These notes report only estimates from a machine-learned model of what the named methods would give, not calculations or measurements. Some random noise has been added.

System: yttrium monosilicide (010) coated with strontium(001), with 12.9 atoms/nm² of B at the boundary (remark: this method has passed no lab check, and failed one on pairs that react); functional: surrogate r2SCAN+rVV10; relaxed work of separation (impurity left on the energetically preferred surface): 1.5 J/m².
Here the separation energy per unit area (after relaxation, impurity kept on the side that minimizes the energy) for the nickel monoaluminide (110)/WSi-terminated pentatungsten trisilicide (110) junction incorporating Cr at 0.17 monolayer coverage (remark: not checked against measurements) is given by surrogate r2SCAN meta-GGA as 2.7 J/m².
The surrogate r2SCAN meta-GGA result for the separation energy per unit area (after relaxation, impurity kept on the side that minimizes the energy) of an overlayer of gold(111) on barium sulfate (100) with 4.3 atoms of B per square nanometre at the buried interface (remark: not checked against measurements) is 0.40 J/m².
For reference, the surrogate r2SCAN meta-GGA work of separation for lead(111) in contact with niobium monoboride (010) across an interface containing 4.8 H atoms per square nanometre (remark: not checked against measurements) is about 1.4 J/m².
The surrogate r2SCAN meta-GGA relaxed film-substrate work of separation for tin(100) on B-terminated zirconium diboride (0001) with an amount of B equivalent to 0.58 ML trapped beneath the film (remark: not checked against measurements) is about 0.74 J/m².
In the case of an overlayer of tungsten(110) on quartz-structured silica(0001) with Si impurities at 2.4e14 cm⁻² at the buried interface (remark: not checked against measurements), the work of separation (relaxed, with the impurity staying on whichever surface gives the lower energy) from surrogate r2SCAN meta-GGA is about 0.04 J/m².
At the surrogate r2SCAN meta-GGA level, the relaxed film-substrate work of separation for nickel(111) in contact with ruthenium dioxide (100) across an interface containing 12.6 atoms of Cl per square nanometre (remark: not checked against measurements) is 0.8 J/m².
The entry for a film of tantalum(110) on baddeleyite-structured hafnium oxide (-111) with 1.1e15 B atoms per square centimetre at the interface (remark: not checked against measurements) records the surrogate r2SCAN meta-GGA interfacial work of separation as 0.4 J/m².
Surrogate r2SCAN meta-GGA | the copper(111)/titanium nitride (110) interface after the addition of 7.9e14 S atoms per square centimetre (remark: not checked against measurements) | relaxed film-substrate work of separation | 1.4 J/m²
Checked the surrogate r2SCAN meta-GGA relaxed film-substrate work of separation for cadmium(0001)/lithium niobate (11-20) with 0.82 ML of H between film and substrate (remark: not checked against measurements) and got 0.0 J/m².
